Rough figures, taken from calculations and perturbed at random

We ran approximate HSE06 on a defect pair of Si incorporated on the Hf sublattice and Ta incorporated on the Hf sublattice (SiHf–TaHf) in o-HfO₂ in Pca2₁, no. 29 (remark: some electrons of Si_Hf–Ta_Hf(-7) may be the host's own; Si_Hf–Ta_Hf(-7) may not be converged; some electrons of Ta_Hf(-5) may be the host's own; Ta_Hf(-5) may not be converged) and found that its binding energy (> 0 is attractive) for Fermi level at the conduction band minimum is -0.84 eV. We ran approximate HSE06 on a defect pair of Nb incorporated on the Sn sublattice and the Sn vacancy (NbSn–VSn) in rutile SnO₂ in P4₂/mnm, no. 136 (remark: Nb_Sn–v_Sn can rearrange into a lower defect) and found that its (2-/3-) triple acceptor level above the valence band is 2.22 eV. When Ti migration by the vacancy mechanism in Ir in Fm-3m (fcc, on Ir's site, paired with a vacancy of Ir) is calculated with approximate r²SCAN, the energy barrier for three-dimensional migration is 2.75 eV. We ran approximate HSE06 on Co interstitial migration in GaN (q=+1, unpaired electrons: 2) and found that its (0 0 1) in-plane migration barrier is 1.38 eV. We ran approximate HSE06 on a defect pair of Ca incorporated on the Al sublattice and S incorporated on the N sublattice (CaAl–SN) in AlN and found that its binding energy (> 0 is attractive) for neutral pair from neutral constituents is 5.02 eV. When N interstitial migration in rhombohedral LiTaO₃ (q=-3) is calculated with approximate r²SCAN, the energy barrier for three-dimensional migration is 1.01 eV. When Si on C's site next to vanadium (V, which isn't a vacancy) on Si's site in 4H-SiC in P63mc is calculated with approximate HSE06, the binding energy (> 0 is attractive) for Si_{C}⁰ + vanadium_{Si}⁻ -> (Si_{C}–vanadium_{Si})⁻ is 0.14 eV. We ran approximate r²SCAN on Fe interstitial migration in α-quartz GeO₂ (q=+2, unpaired electrons: 4) and found that its migration barrier along [0 0 1] is 0.17 eV.